Sc3RuC4/CdZnTe2(001) Schottky junction
functional: ML-r²SCAN
interface energy E_int: -0.26 J m-2

LuZn(PO4)(SO4) [I-4m2, No. 119], neutral vacant sulfur site, S-rich chemical potentials
functional: ML-r²SCAN
defect formation enthalpy ΔHf: 9.88 eV

NbNiRuPt [Pmmm, No. 47]
functional: ML-GGA-PBEsol
bulk modulus K: 276 GPa

Pb2UO5 [C2/c, No. 15]
functional: ML-r²SCAN
ε∞ (r2SCAN): 5.34

ZnIr5 [Amm2, No. 38]
functional: ML-r²SCAN
bulk modulus K: 313 GPa

Ag3Sn6Pt8Rh19 [Pnn2, No. 34]
functional: ML-r²SCAN
bulk modulus K: 218 GPa

(10-12)-oriented Ir5In3 surface [P-3c1, No. 165]
functional: ML-r²SCAN
surface energy σ: 1.46 J m-2

(1 0 -1)-oriented In2Mo3Te6 surface [C2/m, No. 12]
functional: ML-r2SCAN+rVV10
WF: 4.56 eV